Formula & Functional & Remark & Unrelaxed work of separation [J m-2] \\
\hline
crystalline TaWC$_2$ deposited on a-SiO$_2$ & ML-DFT (r2SCAN) & a learned potential made the glass & 0.83 \\
FeW on amorphous SiO2 & ML-DFT (r2SCAN) & a learned potential made the glass & 1.81 \\
Zn$_3$Al deposited on a-HfO$_2$ & ML-DFT (r2SCAN) & a learned potential made the glass & 1.41 \\
crystalline Hf$_3$Zr deposited on a-ZrO$_2$, interfacial oxygen 7 nm⁻² & ML-DFT (r2SCAN) & a learned potential made the glass & 3.19 \\
Y$_3$Cr deposited on a-SiO$_2$ & ML-DFT (r2SCAN) & a learned potential made the glass & 3.39 \\
crystalline HfMoC$_2$ deposited on a-HfO$_2$, interfacial oxygen 2 nm⁻² & ML-DFT (r2SCAN) & a learned potential made the glass & 3.74 \\
Hf$_3$Lu deposited on a-ZrO$_2$, interfacial oxygen 7 nm⁻² & ML-DFT (r2SCAN) & a learned potential made the glass & 3.74 \\
GaOs deposited on a-HfSiO$_4$ & ML-DFT (r2SCAN) & a learned potential made the glass & 0.49 \\
largely disordered FeRu deposited on a-Al$_2$O$_3$, interfacial oxygen 7 nm⁻² & ML-DFT (r2SCAN) & a learned potential made the glass & 1.68 \\
Sr$_3$V deposited on a-SiO$_2$ & ML-DFT (r2SCAN) & a learned potential made the glass & 3.03 \\
Nb$_3$Ru deposited on a-ZrO$_2$ & ML-DFT (r2SCAN) & a learned potential made the glass & 3.29 \\
Nb$_3$Ta deposited on a-HfO$_2$, interfacial oxygen 4.5 nm⁻² & ML-DFT (r2SCAN) & a learned potential made the glass & 3.30 \\
largely disordered LuTi deposited on a-Al$_2$O$_3$ & ML-DFT (r2SCAN) & a learned potential made the glass & 4.68 \\
Os$_3$Pt deposited on a-SiO$_2$ & ML-DFT (r2SCAN) & a learned potential made the glass & 0.61 \\
crystalline TaTiN$_2$ deposited on a-HfO$_2$, interfacial oxygen 2 nm⁻² & ML-DFT (r2SCAN) & a learned potential made the glass & 3.55 \\
Sr$_3$Nb deposited on a-HfSiO$_4$ & ML-DFT (r2SCAN) & a learned potential made the glass & 2.68 \\